Machine-learned estimates follow: all values approximate what the named method would give, and none is a calculation or measurement. Some random noise has been added.

The relaxed work of separation (impurity left on the energetically preferred surface) that estimated r²SCAN assigns to Pt(111) deposited over H at 3/4 monolayer coverage on CaF2(111) (remark: not checked against measurements) is 0.1 J/m².
For TaSi2(11-21) coated with Al(001), with C at a dose of 6.1e14 cm^-2 at the boundary (remark: not checked against measurements), we find the estimated r²SCAN relaxed separation work to be 1.7 J/m².
The table lists the estimated r2SCAN+rVV10 impurity-modified work of separation for the AgMg(110)/Mg-terminated MgB2(0001) junction incorporating 1.0e15 H atoms per square centimetre (remark: this method has passed no lab check, and failed one on pairs that react) as 1.4 J/m².
Result for TaSi2(11-21) covered first with 9.6 H atoms per square nanometre and then with Ag(001) (remark: this method has passed no lab check, and failed one on pairs that react), estimated r2SCAN+rVV10 level, work of adhesion (energy per area to part the interface into relaxed surfaces, leaving the impurity where the energy is lower): about 1.4 J/m².
Note that the estimated r2SCAN+rVV10 relaxed work of separation (cost per unit area of detaching the film, with the impurity on the more favourable face) for the Mo(110)/LaAlO3(10-14) stack with H at an areal density of 4.9 nm^-2 between the layers (remark: this method failed a lab check: a work of adhesion's change between two substrates) is 1.68 J/m².
Note that the estimated r²SCAN relaxed film-substrate work of separation for the TiN(001)/VB(111) interface after the addition of an amount of F equivalent to 0.12 ML (remark: not checked against measurements) is 0.53 J/m².
At the estimated r2SCAN+rVV10 level, the relaxed work of separation (impurity left on the energetically preferred surface) for Ni(001)/Y2SiO5(-111) with 1.2e15 Cl atoms per square centimetre between film and substrate (remark: this method failed a lab check: a work of adhesion's change between two substrates) is 1.1 J/m².
For Co(0001) on Y2SiO5(001) with Mg impurities at 1.3e15 cm⁻² trapped beneath the film (remark: not checked against measurements), estimated r²SCAN gives the film-substrate work of separation (including relaxation, with the impurity remaining on the surface where it is more stable) as about 0.8 J/m².
The estimated r2SCAN+rVV10 result for the film-substrate work of separation (including relaxation, with the impurity remaining on the surface where it is more stable) of a layer of Cd(0001) on a substrate of Al-terminated AlB2(0001) with 3.7 atoms of F per square nanometre sandwiched between them (remark: this method has passed no lab check, and failed one on pairs that react) is 0.75 J/m².
Next is Pd(111)/TiN(110) with a sheet density of 3.4e14 F atoms per cm² between film and substrate (remark: not checked against measurements), where estimated r²SCAN puts the relaxed film-substrate work of separation at 1.15 J/m².
The estimated r2SCAN+rVV10 value of the relaxed work of separation for TiN(001) deposited over H at a dose of 5.1e14 cm^-2 on corundum-type Al2O3(0001) (remark: this method failed a lab check: a work of adhesion's change between two substrates) is 0.3 J/m².
Based on estimated r2SCAN+rVV10, the work of separation (relaxed separated slabs minus the joined interface, per unit area, with the impurity on its preferred side) for the interface between Co(0001) and α-cristobalite-type SiO2(101) containing B at a dose of 1.1e15 cm^-2 (remark: this method failed a lab check: a work of adhesion's change between two substrates) is estimated at 0.52 J/m².
With exchange and correlation described by estimated r2SCAN+rVV10, the film-substrate work of separation (including relaxation, with the impurity remaining on the surface where it is more stable) for NiAl(110) on N-terminated Ta2N(-12-11) with Cl at a coverage of 1/4 ML where the two meet (remark: this method has passed no lab check, and failed one on pairs that react) is 0.55 J/m².
The estimated r²SCAN value of the work of separation (relaxed, with the impurity staying on whichever surface gives the lower energy) for Sn(100) on B-terminated HfB2(0001) with 4.9 F atoms per square nanometre where the two meet (remark: not checked against measurements) is about 0.9 J/m².
Entry for the Ni(111)/NiGe(210) interface after the addition of Mg at a dose of 6.0e14 cm^-2 (remark: not checked against measurements): estimated r²SCAN film-substrate work of separation (including relaxation, with the impurity remaining on the surface where it is more stable) = about 2.7 J/m².
